cubic ZnS(111)B covered by B2 ErMg(110), fit 2
functional: ML-r2SCAN+rVV10 with HSE06 band edges
remark: this method failed a lab check; 4f levels left out
electron barrier: 1.2 eV

Fm-3m Al(111) on Pnma PbBr2(100)
functional: ML-r2SCAN+rVV10 with HSE06 band edges
remark: this method failed a lab check
electron barrier: 1.0 eV

Pm-3n Mo3Si(110) on Cmcm NaAlF4(010)
functional: ML-r2SCAN+rVV10 with HSE06 band edges
remark: this method failed a lab check
electron barrier: 1.8 eV

P42/mnm TaO2(100) on I41/amd HfSiO4(110), fit 2
functional: ML-r2SCAN+rVV10 with HSE06 band edges
remark: this method failed a lab check
electron barrier: 2.3 eV

P6/mmm ZrB2(11-20) on I4/mmm Ba2SnO4(001), fit 2
functional: ML-r2SCAN+rVV10 with HSE06 band edges
remark: this method failed a lab check
electron barrier: 0.8 eV

cubic GeTe(111) covered by bcc Ta(110)
functional: ML-r2SCAN+rVV10 with HSE06 band edges
remark: this method failed a lab check
electron barrier: 0.1 eV

trigonal SiO2(10-10) covered by monoclinic HfTe3(001)
functional: ML-r2SCAN+rVV10 with HSE06 band edges
remark: this method failed a lab check
electron barrier: 3.7 eV

trigonal CaSb2O6(10-12) covered by fcc Cu(100), fit 2
functional: ML-r2SCAN+rVV10 with HSE06 band edges
remark: this method failed a lab check
electron barrier: 0.9 eV

P213 CoSi(110) on Pbca HfO2(011)
functional: ML-r2SCAN+rVV10 with HSE06 band edges
remark: this method failed a lab check
electron barrier: 2.0 eV

rock-salt LuN(100) covered by tetragonal Co2B(110)
functional: ML-r2SCAN+rVV10 with HSE06 band edges
remark: this method failed a lab check
electron barrier: 0.0 eV

chalcopyrite CuAlTe2(001) covered by bcc Na(100)
functional: ML-r2SCAN+rVV10 with HSE06 band edges
remark: this method failed a lab check
electron barrier: 1.2 eV

orthorhombic AlInN2(010) [wurtzite (10-10)] covered by orthorhombic BaAg2(011)
functional: ML-r2SCAN+rVV10 with HSE06 band edges
remark: this method failed a lab check
electron barrier: 0.9 eV

rhombohedral LaAlO3(01-12) covered by B2 ErMg(100)
functional: ML-r2SCAN+rVV10 with HSE06 band edges
remark: this method failed a lab check; 4f levels left out
electron barrier: 1.4 eV

zircon-type GdVO4(110) covered by B20 PdGa(100)
functional: ML-r2SCAN+rVV10 with HSE06 band edges
remark: this method failed a lab check; 4f levels left out
electron barrier: 0.4 eV

I4/mmm NbPd3(112) on Pnnm Bi2O2S(021)
functional: ML-r2SCAN+rVV10 with HSE06 band edges
remark: this method failed a lab check
electron barrier: -0.5 eV

cubic ScPtSb(100) covered by orthorhombic RuB2(001)
functional: ML-r2SCAN+rVV10 with HSE06 band edges
remark: this method failed a lab check
electron barrier: 0.9 eV

cubic BaS(100) covered by hexagonal PtSb(10-10)
functional: ML-r2SCAN+rVV10 with HSE06 band edges
remark: this method failed a lab check
electron barrier: 1.4 eV

cubic SrTiO3(100) covered by bcc Mo(110)
functional: ML-r2SCAN+rVV10 with HSE06 band edges
remark: this method failed a lab check
electron barrier: 0.3 eV

cubic CaSe(100) covered by fcc Ni(110)
functional: ML-r2SCAN+rVV10 with HSE06 band edges
remark: this method failed a lab check
electron barrier: 0.8 eV

c-BN(110) covered by fluorite-type PrH2(111)
functional: ML-r2SCAN+rVV10 with HSE06 band edges
remark: this method failed a lab check; 4f levels left out
electron barrier: 2.4 eV

Fm-3m Ni(100) on Pnnm InS(010), fit 3
functional: ML-r2SCAN+rVV10 with HSE06 band edges
remark: this method failed a lab check
electron barrier: 0.8 eV

Pm-3m NbIr3(110) on Im-3 IrP3(110)
functional: ML-r2SCAN+rVV10 with HSE06 band edges
remark: this method failed a lab check
electron barrier: 1.0 eV

orthorhombic PbBr2(001) covered by monoclinic MoO2(10-1)
functional: ML-r2SCAN+rVV10 with HSE06 band edges
remark: this method failed a lab check
electron barrier: 1.5 eV

P4/nmm CuMnAs(100) on Pnma SrHfO3(010)
functional: ML-r2SCAN+rVV10 with HSE06 band edges
remark: this method failed a lab check
electron barrier: 2.1 eV

trigonal La2O2S(0001) covered by cubic MgAg(110)
functional: ML-r2SCAN+rVV10 with HSE06 band edges
remark: this method failed a lab check
electron barrier: 1.0 eV

rhombohedral Al2O3(01-12) covered by hexagonal Ti2InN(0001)
functional: ML-r2SCAN+rVV10 with HSE06 band edges
remark: this method failed a lab check
electron barrier: 3.2 eV

cubic SiGe(110) covered by hexagonal AuSn(10-10)
functional: ML-r2SCAN+rVV10 with HSE06 band edges
remark: this method failed a lab check
electron barrier: 0.9 eV

ScNO4(0001) [P3121] covered by tetragonal CuAl2(110)
functional: ML-r2SCAN+rVV10 with HSE06 band edges
remark: this method failed a lab check
electron barrier: 0.9 eV

cubic C(110) covered by fcc Pd(100), fit 2
functional: ML-r2SCAN+rVV10 with HSE06 band edges
remark: this method failed a lab check
electron barrier: 4.1 eV

R-3m PtCoO2(0001) on P41212 TeO2(110)
functional: ML-r2SCAN+rVV10 with HSE06 band edges
remark: this method failed a lab check
electron barrier: 2.2 eV

trigonal SrMg2Bi2(0001) covered by hexagonal Pm(0001)
functional: ML-r2SCAN+rVV10 with HSE06 band edges
remark: this method failed a lab check; 4f levels left out
electron barrier: 0.2 eV

pyroxene-type BiGaO3(001) covered by L21 Co2FeAl(110)
functional: ML-r2SCAN+rVV10 with HSE06 band edges
remark: this method failed a lab check
electron barrier: 0.8 eV